ML-r2SCAN predicts that an Al3Sr/amorphous HfO2 stack (remark: a learned potential made the glass; this method failed a lab check) has an effective work function of 3.28 eV.

ML-r2SCAN predicts that C11H16N2O2S in P-1, No. 2 has a bulk modulus B of 10.9 GPa.

ML-HSE06 predicts that SrGeAs2O8 in C2/m has an ion-clamped dielectric constant of 3.00.

ML-r2SCAN+rVV10 gives Ga1 N4 Sb1 Zn2 in Pmn21, No. 31 an elastic shear modulus of 82 GPa.

ML-r2SCAN predicts that F4 In2 Mg1 in C2/c, No. 15 has an estimated electronic band gap of 1.56 eV.

ML-r2SCAN+U and HSE06 predicts that CrV2ThO6 in R3 has a static dielectric constant ε_0 of 17.5.

ML-r2SCAN gives Al5 Cu2 Zr1 in I4/mmm, No. 139 a heat of formation of -0.36 eV atom⁻¹.

ML-r2SCAN+rVV10 predicts that Ba2 Bi2 La2 P1 in I4/mmm, No. 139 has a plasma energy ħω_p of 2.06 eV.